SnPd2Ba (R-3m, rhombohedral) was studied in ML-r²SCAN, where its absorptive part of the interband relative permittivity at 0.5 eV equals 9.1.

Within ML-r²SCAN, Sn6Zn3Mg2 (Cmcm, orthorhombic) is found to have an absorptive part of the interband relative permittivity at 0.5 eV of 126.